Formula	Functional	Density (d) [g/cm^3]
a-GeAsSeS (atomic ratio Ge:As:Se:S = 16:52:15:17)	an ML model of a learned potential	4.11
amorphous Se44Al29Sc27 oxynitride with 26% N	an ML model of a learned potential	3.85
amorphous Al49Se42La9 oxide	an ML model of a learned potential	3.59
amorphous Si12Ge2Te86	an ML model of a learned potential	5.24